# Learned estimates of DFT results

With ML-r²SCAN with HSE06's shift, we obtain for (SiO2)0.942(P2O5)0.032(B2O3)0.026 glass (remark: a learned potential made the glass; this method failed a lab check) an estimated E_Tauc of 8.08 eV. Calculations on Ge28As56Se16 glass with ML-r²SCAN with HSE06's shift (remark: a learned potential made the glass; this method failed a lab check) yield an estimated E_Tauc of 0.71 eV. With ML-r²SCAN with HSE06's shift, we obtain for amorphous Si80Al12B8 oxynitride with 77% N (remark: a learned potential made the glass; this method failed a lab check) an estimated E_Tauc of 4.71 eV. Calculations on Si0.55Ca0.29B0.09Al0.07O0.716N0.61 glass with ML-r²SCAN with HSE06's shift (remark: a learned potential made the glass; this method failed a lab check) yield an estimated E_Tauc of 5.06 eV. With ML-r²SCAN with HSE06's shift, we obtain for amorphous Ge9Te63S28 (remark: a learned potential made the glass; this method failed a lab check) an estimated E_Tauc of 0.67 eV. Calculations on amorphous Ga36As36Se28 with ML-r²SCAN with HSE06's shift (remark: a learned potential made the glass; this method failed a lab check) yield an estimated E_Tauc of 1.27 eV. With ML-r²SCAN with HSE06's shift, we obtain for amorphous Sb10Se90 (remark: a learned potential made the glass; this method failed a lab check) an estimated E_Tauc of 1.32 eV. Calculations on amorphous Hf63Ta37 oxide with ML-r²SCAN with HSE06's shift (remark: a learned potential made the glass; this method failed a lab check) yield an estimated E_Tauc of 4.90 eV. Calculations on amorphous B49Ge31Si20 oxide with ML-r²SCAN with HSE06's shift (remark: a learned potential made the glass; this method failed a lab check) yield an estimated E_Tauc of 6.13 eV. With ML-r²SCAN with HSE06's shift, we obtain for (WO3)0.761(Al2O3)0.087(ZrO2)0.087(BaO)0.065 glass (remark: a learned potential made the glass; this method failed a lab check) an estimated E_Tauc of 4.21 eV. With ML-r²SCAN with HSE06's shift, we obtain for Si0.55Al0.27La0.18O1.313N0.308 glass (remark: a learned potential made the glass; this method failed a lab check) an estimated E_Tauc of 5.42 eV. Calculations on (SiO2)0.898(ZrO2)0.082(B2O3)0.02 glass with ML-r²SCAN with HSE06's shift (remark: a learned potential made the glass; this method failed a lab check) yield an estimated E_Tauc of 6.34 eV. With ML-r²SCAN with HSE06's shift, we obtain for (SiO2)0.658(Li2O)0.181(Y2O3)0.161 glass (remark: a learned potential made the glass; this method failed a lab check) an estimated E_Tauc of 6.50 eV. With ML-r²SCAN with HSE06's shift, we obtain for (SiO2)0.969(In2O3)0.031 glass (remark: a learned potential made the glass; this method failed a lab check) an estimated E_Tauc of 5.90 eV. Calculations on glassy Nb66As34 with ML-r²SCAN with HSE06's shift (remark: a learned potential made the glass; this method failed a lab check) yield an estimated E_Tauc of 2.77 eV. Calculations on (Ta2O5)0.418(ZrO2)0.369(TiO2)0.213 glass with ML-r²SCAN with HSE06's shift (remark: a learned potential made the glass; this method failed a lab check) yield an estimated E_Tauc of 4.48 eV.